{"formula": "Cu2NpBr6", "sg": "No. 14", "xc": "ML-r2SCAN+U+rVV10", "estimated energy band gap [eV]": 1.2}
{"formula": "CaMnO2Cl", "sg": "No. 12", "xc": "ML-r2SCAN+U", "average electron effective mass [m₀]": 2.0}
{"formula": "LuYAl6", "sg": "No. 176", "xc": "ML-r2SCAN meta-GGA", "Drude plasma frequency calculated with r2SCAN [eV]": 4.7}
{"formula": "Hf2Sc", "sg": "I4/mcm", "case": "(211) surface", "xc": "ML-r2SCAN meta-GGA", "workfunction [eV]": 3.6}